Neural-network predictions for real and hypothetical materials (not simulated directly):

[ML-r2SCAN with hybrid band edges] Ge covered by a-LaPO₄ (remark: a learned potential made the glass; this method failed a lab check): conduction band discontinuity (LaPO₄ minus Ge) = 3.97 eV
[ML-r2SCAN+rVV10 with HSE06 band edges] monolayer PbI₂ in contact with RuO₂(110) (remark: this method failed a lab check): φ_Bn = 1.17 eV